Estimates, from a fitted model

For each compound: ML-estimated bulk modulus B [GPa]; ML-estimated isotropic shear modulus [gigapascals]; ML-estimated fusion temperature [K]
FeAlBa2O6 = 120, 64, 1646
NbPO4 = 60, 44, 1220
Ca3Bi2AuO9 = 110, 47, 1494
TiZr2N3 = 250, 160, 3118
Sr3Te3P2Se5 = 31, 15, 1083
DyGe12Os4 = 150, 73, 1518
ClAsO3 = 16, 11, 373
CdSbPt = 110, 27, 1271
Mo2YCsH24O20 = 20, 10, 547
Rb1.98Cs0.02TeSe4 = 16, 9, 711
R-3 MgZnRu2O6 = 180, 63, 1470
Zr2B = 130, 73, 2115
Cu6GaLu7O18 = 140, 56, 1886
Rh3CuTaO8 = 200, 61, 1653
GdMgO3 = 150, 80, 2135
Pr2BrO = 57, 29, 1645
Yb2CaSe4 = 59, 25, 1726
Bi2Zn2Pr = 52, 23, 1080
W0.08Be0.92 = 150, 140, 1973
Fe2.94Cd0.06N1.1 = 160, 70, 1305
SrAs2 = 42, 24, 1307
Zn3FeH7C6O20 = 56, 25, 749
CrAs2 = 120, 80, 1324
La0.15Sr1.85MnO4 = 130, 73, 1881